Estimates for ideal, clean interfaces

- cubic CdS (110) deposited on KDyS$_2$ (10-14): ML-estimated r²SCAN+rVV10 work per unit area to separate the interface into two free surfaces 0.7 J/m2